Machine-learning estimates for possibly hypothetical materials.

We ran ML-r²SCAN+rVV10 and HSE06 on CoS2O5 [Cmc21] and found that its static ε_r is 6.01.

When MgLi2SiSe4 [Pc] is calculated with ML-r2SCAN, the static ε_r is 6.8.

We ran ML-r2SCAN on Nb6YLaO12 [P2] and found that its static ε_r is 18.7.

We ran ML-r2SCAN on GaAgSiO4 [R3c] and found that its static ε_r is 4.90.

When Fe2O9S2 [C2/m] is calculated with ML-r²SCAN+U and HSE06, the static ε_r is 9.6.

When Nb2Ti3Ag2O12 [P21/c] is calculated with ML-HSE06, the static ε_r is 38.3.

We ran ML-r2SCAN on Be15ZnO16 [P3m1] and found that its static ε_r is 7.1.

We ran ML-r²SCAN and r²SCAN+rVV10 on In3Se4 [C2/m] and found that its static ε_r is 24.0.

When Al2InAs3 [P-4m2] is calculated with ML-r2SCAN, the static ε_r is 11.3.

When In2CaP2O7 [R32] is calculated with ML-r2SCAN, the static ε_r is 12.8.

We ran ML-r²SCAN+U and HSE06 on CoVLaO6 [Pn-3m] and found that its static ε_r is 32.5.

We ran ML-r2SCAN on LaCa2AsO6 [Pc] and found that its static ε_r is 19.1.

When orthorhombic CuLa2O4 is calculated with ML-PBE0, the static ε_r is 22.8.

When HgSe [P42/mmc] is calculated with ML-r2SCAN, the static ε_r is 21.3.

We ran ML-r²SCANh on MoMgO4 [P2/c] and found that its static ε_r is 14.3.

We ran ML-r2SCAN on Cd4OSe3 [Pmn21] and found that its static ε_r is 11.3.

When V2Ti5O12 [C2/m] is calculated with ML-r²SCAN+U and HSE06, the static ε_r is 25.1.

When ThCaBa2P2O10 [Pc] is calculated with ML-r²SCAN+U and HSE06, the static ε_r is 13.5.

We ran ML-r²SCAN and r²SCAN+rVV10 on Ag3SbS4 [C2] and found that its static ε_r is 11.5.

We ran ML-r2SCAN on Nd3Au3As4 [I-43d] and found that its static ε_r is 31.4.

When Hg4ZnMg2Se7 [Cc] is calculated with ML-r2SCAN, the static ε_r is 15.8.

When ScBa3B9O18 [P63/m] is calculated with ML-r2SCAN, the static ε_r is 7.7.

We ran ML-r²SCAN+rVV10 on Ca2MgTe3 [Cc] and found that its static ε_r is 7.9.

We ran ML-r2SCAN on Na2ZrO3 [C2/c] and found that its static ε_r is 12.9.